GaZnAu3 [P2_1/m, monoclinic]; ML-r2SCAN; interband ε2 (2 eV): 17
CoYGe [Pnma, orthorhombic]; ML-r2SCAN; interband ε2 (2 eV): 16